# ML estimates

Crystal & Space group & Theory & Shear modulus [GPa] \\
\hline
monoclinic Nb₂ZrZnO₈ & C2/c, #15 & ML-DFT-r2SCAN & 59 \\